Estimates for ideal, clean interfaces

Cr(110) coating on LaPO4(010) by ML-predicted r2SCAN+rVV10 (remark: this method failed a lab check: a work of adhesion's change between two substrates) -> work of separation 0.8 J/m²
cubic ThTe(110) covered by hexagonal Hf5Ge3(10-10) by ML-predicted r2SCAN+rVV10 -> work of separation 2.7 J/m²